| Crystal | Symmetry | Case | Functional | Remark | Result |
|---|---|---|---|---|---|
| Mg3In2Si3Te12Pd4 | C2/c, monoclinic | - | ML-HSE06 with spin-orbit coupling | - | estimated band gap 1.01 eV |
| Ag2SiS3(001) (P21/c)/ZrO2(100) (Pca21) junction, lattice match 4 | - | - | ML-r2SCAN+rVV10 with HSE06 band edges | - | ΔEv (Ag2SiS3 relative to ZrO2) 2.51 eV |
| NaCuZrS3 | Cmcm, orthorhombic | calcium atom occupying a sodium lattice site | ML-DFT-HSE06 | further charges may be stable | (+/0) level relative to the valence band maximum 1.35 eV |
| SrPt3Ir9 | R32 | - | ML-DFT-r2SCAN | - | shear modulus G 108 GPa |
| Ba3MnO2(LaO3)2 | C2/m | (111) surface, from the bulk band edges | ML-DFT-HSE06 | - | IP 4.65 eV |
| Y2TiO5 | Pnma, orthorhombic | - | ML-DFT-HSE06 | - | ion-clamped dielectric constant 3.89 |
| Ru(0001) on AlF3(11−20) (rhombohedral trifluoride structure) | - | - | ML-r2SCAN+rVV10 with HSE06 band edges | - | Ec − EF at the interface 2.28 eV |
| BaH5 | P6/mmm, hexagonal | hydrogen diffusion via vacancies, path: the easiest | ML-r2SCAN on a learned potential's paths | - | migration energy barrier 0.47 eV |
| crystalline V3TaN4/Al2O3, with 2 O/nm² at the interface | - | - | ML-DFT-r2SCAN | a learned potential made the glass | ideal work of separation with unrelaxed surfaces 2.39 J/m² |
| PtZn(011) | Pnma, orthorhombic | - | ML-r2SCAN+rVV10 | - | work function φ 4.68 eV |
| TiW2O5(PO4)2 | Ima2 | - | ML-HSE06, on the structure from r2SCAN+U | - | ion-clamped dielectric constant 3.74 |
| Ni3Sb on InP(110) | - | - | ML-DFT-r2SCAN | - | areal energy density of the interface 0.46 J/m² |